Estimates for ideal, clean interfaces

At the ML-predicted r²SCAN+rVV10 level, R-3m Bi2Se3(0001) on Pnma BaCu2S2(101) shows a work of separation of 0.46 J/m². At the ML-predicted r²SCAN+rVV10 level, HfSiO4(100) with a Cr(110) overlayer (remark: this method failed a lab check: a work of adhesion's change between two substrates) shows a work of separation of 1.3 J/m².